Machine-learning estimates, not calculations

At the ML-estimated r²SCAN+rVV10 level, Pnma PtSi(100) on Pnma CuSbS2(001) (remark: this method failed a lab check: work of separation) shows a work of separation of 1.8 J/m².

According to ML-estimated r²SCAN+rVV10, orthorhombic ScGe2(010) grown on cubic YRh2(100) has a work of separation of 3.7 J/m².